crystal  symmetry  theory  estimated band gap [eV]
CeAc$_2$NiO$_6$  No. 12  ML-HSE06  3.32
KFeW$_2$O$_8$  No. 164  ML-HSE06  4.11